Surrogate-model predictions

ML-HSE06 run on 4H-SiC, B_Si substitution paired with F substituting for C finished: energy released by the reaction B_Si(-1) + F_C(+1) → B_Si–F_C(0) = 1.64 eV
ML-estimated HSE06 run on HfO2, Fe interstitial in the +4 charge state, monoclinic finished: hopping barrier for long-range diffusion = 3.08 eV
estimated HSE06 run on α-Al2O3, nearest-neighbor pair of a Mo_Al substitution and substitutional Fe on the Al sublattice (remark: shallow levels aren't counted) finished: thermodynamic 0/-1 level above the valence band = 4.84 eV
surrogate HSE06 run on silicon, H_i defect with an extra Si atom between lattice sites as its nearest neighbour finished: binding energy for H_i(+1) + Si_i(0) → H_i–Si_i(+1) = 2.53 eV
ML-estimated HSE06 run on wurtzite GaN [P63mc], Sn on Ga's site next to Te on N's site finished: binding energy (positive if they attract) (between neutral defects) = -0.72 eV
ML-HSE06 run on diamond, As occupying one C site as a nearest neighbour of an interstitial Cr atom finished: reaction energy gain for As_C(0) + Cr_i(-1) → As_C–Cr_i(-1) = 3.19 eV
surrogate HSE06 run on m-ZrO2, one Mn atom in an interstitial position adjacent to the P-on-Zr substitution (remark: shallow levels aren't counted) finished: transition level above valence band (-3/-4) = 5.16 eV
ML-predicted HSE06 run on zinc-blende GaAs, Mn_Ga-P_As pair (remark: shallow levels aren't counted) finished: 0/-1 level relative to the VBM = 0.4 eV